Estimates from a network trained on simulations for real and hypothetical materials (not calculations):

ML-r2SCAN with HSE06 band edges run on Sr2ZnO3 (space group Pnma, No. 62), Pm_Sr center, in the growth that favours it most (remark: further charges may be stable) finished: formation energy (EF = Eg/2) = -0.46 eV